# Learned estimates of DFT results for real and hypothetical materials (not simulated directly)

Task: estimate the ML-RPBE result for the (11-3) facet of Na₂AgRhO₄ (sodium silver rhodium oxide) (P2/m).
Answer: O adsorption energy (RPBE) 2.2 eV

Task: estimate the ML-HSE06 + spin-orbit coupling result for the Ga₀.₀₆₂₅Al₀.₉₃₇₅P₀.₇₅N₀.₂₅/GaSb₀.₅As₀.₅ heterojunction, strained to InP (001) (remark: this method failed a lab check).
Answer: valence band step from GaAs₀.₅Sb₀.₅ to Ga₀.₀₆₂₅Al₀.₉₃₇₅P₀.₇₅N₀.₂₅ -0.9 eV

Q: What does ML-r2SCAN+rVV10 give for a two-layer CoSb₂F₁₂ slab (remark: this method failed a lab check)?
A: The separation work is 0.29 J m-2.

Q: What does ML-r2SCAN+rVV10 give for glassy As₁₈Sb₁₀Se₇₂ (at.%) (remark: a learned potential made the glass)?
A: The density is 4.6 g/cm3.

Q: What does ML-r2SCAN with HSE06's shift give for glassy (La₂O₃)₀.₄₂₇(SnO₂)₀.₄₇₃(Al₂O₃)₀.₀₉₉ (remark: a learned potential made the glass; this method failed a lab check)?
A: The predicted optical gap E_opt from Tauc extrapolation is 4.2 eV.

Q: What does ML-r2SCAN meta-GGA give for an IrSi/3C-SiC (100) Schottky contact?
A: The interfacial energy is 1.5 J m-2.

Task: estimate the ML-r2SCAN meta-GGA result for the (100) surface of SrNi2B2 (Fddd).
Answer: electron work function 3.2 eV

Task: estimate the ML-r2SCAN+rVV10 result for the (041) facet of Hf₆PtC₄ (hafnium platinum carbide) (Cmcm).
Answer: E_surf 2.6 J m-2

Q: What does an ML model of a dielectric-dependent hybrid + spin-orbit coupling give for the KTaO₃/LaScO₃ heterojunction, strained to Ba₀.₅Pb₀.₅Hf₀.₅Ti₀.₅O₃ (001) (remark: this method failed a lab check)?
A: The valence band step from LaScO₃ to KTaO₃ is 0.1 eV.

Task: estimate the ML-r2SCAN meta-GGA result for the neutral scandium vacancy in intermetallic YSc₅Pd₆ (P4/mmm) (Sc-rich).
Answer: energy of formation 2.1 eV

Task: estimate the ML-r2SCAN meta-GGA result for the (0001) facet of intermetallic ZrTa₇ (R-3m).
Answer: E_surf 2.4 J m-2

Task: estimate the ML model of a dielectric-dependent hybrid + spin-orbit coupling result for β-Al1.25In0.5Ga0.25O3/β-Al0.75Ga1.25O3 on β-In0.25Ga1.75O3(001) (remark: this method failed a lab check).
Answer: valence band step from β-Al₀.₇₅Ga₁.₂₅O₃ to β-Al₁.₂₅In₀.₅Ga₀.₂₅O₃ -0.1 eV

Task: estimate the ML-r2SCAN+rVV10 result for Rb₄Au₂BiSi (rubidium gold bismuth silicide) (Amm2).
Answer: effective mass of electrons 0.4 m0

Q: What does ML-r2SCAN meta-GGA give for the (0001) facet of potassium gallium sulfate (P-3m1)?
A: The ionisation energy is 5.9 eV.

Q: What does ML-PBEsol+U give for Rb₂SrNi₇OF₁₆ (P-3) (remark: without LO-TO splitting)?
A: The highest phonon wavenumber at q = 0 (without LO–TO splitting) is 549 cm⁻¹.

Q: What does ML-r2SCAN with HSE06 band edges give for an Er₅Si₃/Si (100) Schottky contact, with segregated P (remark: this method failed a lab check; 4f levels left out)?
A: The n-SBH is 0.2 eV.

Q: What does ML-r2SCAN meta-GGA give for intermetallic SrIn₄Ag₃ (P4/mmm)?
A: The ΔHf is -0.2 eV/atom.

Task: estimate the ML model of the study of a defect (r2SCAN, against HSE06's band edges) result for interstitial nickel in gadolinium metaborate (R-3) (remark: further charges may be stable).
Answer: defect formation energy E_f (EF at midgap, most favorable chemical potentials) 2.6 eV

Task: estimate the ML-r2SCAN+rVV10 result for amorphous Ba95Hf5 oxide (remark: a learned potential made the glass).
Answer: energy of formation ΔEf -2.8 eV/atom

Task: estimate the ML-r2SCAN meta-GGA result for Bi₂TeSe₂ (R-3m) (remark: without LO-TO splitting).
Answer: highest phonon wavenumber at q = 0 (without LO–TO splitting) 168 cm⁻¹

Q: What does ML-r2SCAN+U+rVV10 give for Cs₂KVBr₆ (cesium potassium vanadium bromide) (Fm-3m)?
A: The mh* is 7 m0.

Task: estimate the ML-r2SCAN meta-GGA result for the (001) facet of Li₂BSbAu₂ (P-4).
Answer: E_surf 0.6 J m-2

Q: What does ML-r2SCAN+rVV10 with HSE06 band edges give for magnesium-site praseodymium in B3 magnesium telluride (remark: further charges may be stable; 4f levels left out)?
A: The (+/0) donor level above the valence band is 2.6 eV.

Task: estimate the ML-HSE06 on a learned potential's paths result for Ba migration by the vacancy mechanism in Ba2CrNbSe6 (C2/m) (charge: 2, path: the easiest).
Answer: migration barrier Em 1.4 eV

Q: What does ML-r2SCAN+rVV10 give for glassy Ge₆As₂₂Sb₂₇Se₄₅ (at.%) (remark: a learned potential made the glass)?
A: The density is 5.0 g/cm3.

Q: What does ML-r2SCAN+rVV10 give for cubic CdTe (110) covered by trigonal AgScSe₂ (10-12), coincidence cell 2 (remark: this method failed a lab check)?
A: The interface separation energy is 0.5 J m-2.

Task: estimate the ML-r2SCAN+rVV10 result for C₁₇H₈Cl₂F₄O₂ (P-1).
Answer: effective mass of electrons 7 m0

Q: What does ML-r2SCAN meta-GGA give for a-HfSiO₄ with a Bi₃Ni metal gate (remark: a learned potential made the glass)?
A: The W_sep (unrelaxed) is 0.1 J m-2.

Task: estimate the ML-r2SCAN meta-GGA result for a-SiO₂/(Ta,Mo)Ox/a-HfO₂ (Ta:Mo = 75:25 in the interlayer) (remark: a learned potential made the glass; this method failed a lab check; the HfO2 is largely crystalline).
Answer: Vth shift -0.29 V

Q: What does ML-r2SCAN+rVV10 give for melt-quenched amorphous 84.2SiO2-9.3P2O5-6.6GeO2 (mol%) (remark: a learned potential made the glass)?
A: The E is 62 GPa.

Q: What does ML-r2SCAN+rVV10 give for amorphous Hf22Ga8Se70 (remark: a learned potential made the glass)?
A: The E is 34 GPa.

Task: estimate the ML-r2SCAN meta-GGA result for RbTlFeCrVO₅(PO₄) (C2/m).
Answer: r2SCAN electronic dielectric constant 3.8